Predictions of a model fitted to DFT for materials that may not exist:

Crystal & Space group & System & Method & Remark & Result \\
\hline
tetragonal barium calcium molybdenum oxide BaCaMo₂O₈ & I4̄m2 & - & ML-DFT (r2SCAN) & - & valence-band Fröhlich constant 9.1 \\
hexagonal Rh₃Sn₂Bi intermetallic & P6mm & - & ML-DFT (r2SCAN) & - & visible transmittance T_vis at a film thickness of 10 nm 33.3 % \\
orthorhombic mercury beryllium telluride HgBeTe₂ & Pmc2₁ & - & ML-r2SCAN+rVV10 & - & Poisson's ratio ν 0.300 \\
tetragonal GaTiCuIn intermetallic & P4mm & - & ML-DFT (r2SCAN) & - & current spin polarization -13 % \\
Sn2(SbF4)F3 & Pnma & - & ML-r2SCAN+rVV10 & - & maximum ωLO(Γ) 558 cm-1 \\
monoclinic lanthanum chromium oxide LaCr₃O₆ & C2/m & - & ML-r2SCAN+U & - & Young's modulus 185 GPa \\
monoclinic NbCuZn intermetallic & C2/m & - & ML-DFT (r2SCAN) & - & LSPR quality factor −ε′/ε″ (λ = 633 nm) 0.12 \\
tetragonal barium strontium fluoride BaSrF₄ & I4₁/a & - & ML-r2SCAN+SOC & - & VB spin-splitting coefficient α 0.0000 eV Å \\
hexagonal HfAgCr intermetallic & P6₃mc & - & ML-DFT (r2SCAN) & - & elastic stiffness C44 56.6 GPa \\
La(SH)S & P21/c & - & ML-r2SCAN+rVV10 & - & cohesion energy 4.78 eV/atom \\
Cu2CdGeSe2S2 & C2 & Tb on Cd's site & ML-r2SCAN with HSE06 band edges & further charges may be stable; 4f levels left out & donor ionization energy (+/0) 0.00 eV \\
BeGeO3 & R-3 & - & ML-DFT (r2SCAN) & - & total magnetic moment per atom 0.000 μB per atom \\